orthorhombic RbBiF4 (rubidium bismuth fluoride) (Pnma), Va(F) center by ML-r2SCAN with HSE06 band edges (remark: further charges may be stable) => transition level above valence band (0/-1) 4.86 eV
triclinic Nb2Se9 (niobium selenide) (P-1), F(Se) center by ML-r2SCAN+rVV10 with HSE06 band edges (remark: further charges may be stable) => transition level above valence band (0/-1) 0.60 eV
monoclinic Ba3Si2As4 (C2/c), Ge(As) center by ML-r2SCAN+rVV10 with HSE06 band edges (remark: further charges may be stable) => transition level above valence band (0/-1) 0.87 eV
orthorhombic ordered Sr0.5Ca0.5SiO3 (Pmc2_1), Va(O) center by ML-DD-RSH-CAM (remark: further charges may be stable) => transition level above valence band (0/-1) 8.10 eV
tetragonal CaMoO4 (calcium molybdenum oxide) (I4_1/a), Ta(Mo) center by ML-DD-RSH-CAM (remark: further charges may be stable) => transition level above valence band (0/-1) 2.53 eV
hexagonal GaS (gallium sulfide) (P6_3/mmc), Cl(S) center by ML-hybrid DFT (HSE06) (remark: further charges may be stable) => transition level above valence band (0/-1) 1.81 eV
trigonal Al14SbTe21Se2 (P3), Te(Al) center by ML-r2SCAN with HSE06 band edges (remark: further charges may be stable) => transition level above valence band (0/-1) 0.65 eV
tetragonal Cu2HgSiTe4 (I-42m), Va(Hg) center by ML-r2SCAN+rVV10 with HSE06 band edges (remark: further charges may be stable) => transition level above valence band (0/-1) 0.01 eV
monoclinic BaWTeO5F2 (P2_1/c), H(i) center by ML-hybrid DFT (HSE06) (remark: further charges may be stable) => transition level above valence band (0/-1) 4.14 eV
cubic Mg2SiS4 (Ia-3), B(Si) center by ML-r2SCAN with HSE06 band edges (remark: further charges may be stable) => transition level above valence band (0/-1) 0.89 eV
Sr2Zr3O8 (C2/m), Nb on Zr's site by ML-hybrid DFT (HSE06) (remark: further charges may be stable) => transition level above valence band (0/-1) 4.84 eV
cubic ordered In0.25Al0.75Sb (P-43m), N(Sb) center by ML-hybrid DFT (HSE06) (remark: further charges may be stable) => transition level above valence band (0/-1) 1.20 eV
tetragonal Zn2SnSe4 (zinc tin selenide) (I-4), Al(Sn) center by ML-hybrid DFT (HSE06) (remark: further charges may be stable) => transition level above valence band (0/-1) 0.14 eV
monoclinic Ag2CdGeSeS3 (Cm), N(Se) center by ML-hybrid DFT (HSE06) (remark: further charges may be stable) => transition level above valence band (0/-1) 0.46 eV
tetragonal ordered Hf0.75Ti0.25O2 (I-42m), Ta(Hf) center by ML-DD-RSH-CAM (remark: further charges may be stable) => transition level above valence band (0/-1) 5.18 eV
Sr4HfTi3In2O15 (C2/m), O vacancy by ML-DD-RSH-CAM (remark: further charges may be stable) => transition level above valence band (0/-1) 4.78 eV
orthorhombic Na2Te3 (sodium telluride) (Cmc2_1), As(Te) center by ML-hybrid DFT (HSE06) (remark: further charges may be stable) => transition level above valence band (0/-1) 0.72 eV
AcSb3Se6 (R-3m), Zr on Ac's site by ML-hybrid DFT (HSE06) (remark: further charges may be stable) => transition level above valence band (0/-1) 1.06 eV
orthorhombic RuC2O2F2 (Cmce), Va(F) center by ML-DD-RSH-CAM (remark: further charges may be stable) => transition level above valence band (0/-1) 4.09 eV
cubic Ba2MgWO6 (barium magnesium tungsten oxide) (Fm-3m), N(O) center by ML-hybrid DFT (HSE06) (remark: further charges may be stable) => transition level above valence band (0/-1) 1.72 eV
rhombohedral LuZn2AuTe4 (lutetium zinc gold telluride) (R3m), Va(Te) center by ML-DD-RSH-CAM (remark: further charges may be stable) => transition level above valence band (0/-1) 0.98 eV
orthorhombic BaHfF6 (barium hafnium fluoride) (Cmme), Nb(Hf) center by ML-hybrid DFT (HSE06) (remark: further charges may be stable) => transition level above valence band (0/-1) 7.36 eV
tetragonal Mg2BeO3 (magnesium beryllium oxide) (P4/m), C(Be) center by ML-r2SCAN with HSE06 band edges (remark: further charges may be stable) => transition level above valence band (0/-1) 5.19 eV
GaAl7O12 (R-3), Zn on Ga's site by ML-DD-RSH-CAM (remark: further charges may be stable) => transition level above valence band (0/-1) 2.34 eV
rhombohedral Ba6SrZr(BO3)6 (R-3), Nb(Zr) center by ML-hybrid DFT (HSE06) (remark: further charges may be stable) => transition level above valence band (0/-1) 4.07 eV
YPSe3S (P-1), As on Se's site by ML-hybrid DFT (HSE06) (remark: further charges may be stable) => transition level above valence band (0/-1) 1.29 eV
tetragonal YZnAsO (P4/nmm), C(As) center by ML-hybrid DFT (HSE06) (remark: further charges may be stable) => transition level above valence band (0/-1) 0.07 eV
orthorhombic SrLaHfTaO7 (Imma), Va(Ta) center by ML-r2SCAN with HSE06 band edges (remark: further charges may be stable) => transition level above valence band (0/-1) 1.49 eV
orthorhombic Sb3GaTe6 (Cmc2_1), Ga(Te) center by ML-r2SCAN+rVV10 with HSE06 band edges (remark: further charges may be stable) => transition level above valence band (0/-1) 0.35 eV
orthorhombic ordered MgSn0.5Ge0.5N2 (Pmn2_1), C(N) center by ML-hybrid DFT (HSE06) (remark: further charges may be stable) => transition level above valence band (0/-1) 1.85 eV
monoclinic V2O5 (vanadium oxide) (C2/m), Si(V) center by ML-hybrid DFT (HSE06) (remark: further charges may be stable) => transition level above valence band (0/-1) 1.91 eV
AlN (Fm-3m), Si on N's site by ML-hybrid DFT (HSE06) (remark: further charges may be stable) => transition level above valence band (0/-1) 2.46 eV